Surrogate-model predictions

Formula; Space group; Case; Method; Remark; Result
rutile GeO2; P42/mnm; Li on Ge's site next to interstitial Cr; ML-HSE; shallow levels aren't counted; transition level below conduction band (0/-1) 1.65 eV
zinc-blende gallium phosphide; -; diffusion of the Se_{P}-Vac_{P} complex, q = 0; ML-r²SCAN; -; migration barrier 2.8 eV
tungstenite (tungsten disulfide); #194; fluorine–nickel complex (F_{S}–Ni_{i}); ML-predicted HSE; -; binding energy (positive if they attract) (F_S(-1) + Ni_i(0) → F_S–Ni_i(-1)) 0.54 eV
β-Si3N4; P63/m; Ga on Si's site next to interstitial H; ML-HSE; shallow levels aren't counted; transition level above valence band (0/-2) 4.04 eV
4H-silicon carbide; -; antimony–oxygen complex (Sb_{Si}–O_{i}); ML-HSE; -; binding energy (positive if they attract) (between neutral defects) 0.11 eV
monoclinic HfO2; P21/c; Cu on Hf's site next to La on Hf's site; estimated HSE; -; binding energy (positive if they attract) (Cu_Hf(0) + La_Hf(0) → Cu_Hf–La_Hf(0)) 1.47 eV
monoclinic ZrO2; P21/c; Te on O's site next to interstitial Ni; ML-estimated HSE; shallow levels aren't counted; transition level above valence band (+2/+1) 2.34 eV
wurtzite GaN; P63mc; O on N's site next to Ta on Ga's site; estimated HSE; -; binding energy (positive if they attract) (O_N(+1) + Ta_Ga(+1) → O_N–Ta_Ga(+2)) -0.51 eV
InGaZnO4; P2/m; Ag on Ga's site next to interstitial F, an ordered alloy; surrogate HSE; -; binding energy (positive if they attract) (Ag_Ga(+1) + F_i(0) → Ag_Ga–F_i(+1)) 0.91 eV
bulk 2H-tungsten diselenide; -; palladium interstitial migration, q = +2; ML-estimated r²SCAN; -; migration barrier 1.14 eV
zinc-blende indium phosphide; -; beryllium–tantalum complex (Be_{In}–Ta_{In}); ML-predicted HSE; -; binding energy (positive if they attract) (between neutral defects) 1.51 eV
wurtzite zinc oxide; -; silver–phosphorus complex (Ag_{Zn}–P_{Zn}); ML-predicted HSE; shallow levels aren't counted; transition level below conduction band (+3/+2) 2.53 eV